Values estimated by a neural network for possibly hypothetical materials:

Q: What does ML-r²SCAN+rVV10 give for a-SiCN:H (19 at.% Si, 42 at.% C, 19 at.% N and 20 at.% H, ρ = 2.562 g/cm³) (remark: a learned potential made the glass)?
A: The Young's modulus is 216 GPa.

Task: estimate the ML-r²SCAN+rVV10 result for a-Hf–Al–Zr–Y–O–N (18.4 at.% Hf, 12 at.% Al, 8.4 at.% Zr, 1.2 at.% Y, 33.6 at.% O and 26.4 at.% N) (remark: a learned potential made the glass).
Answer: Young's modulus 159 GPa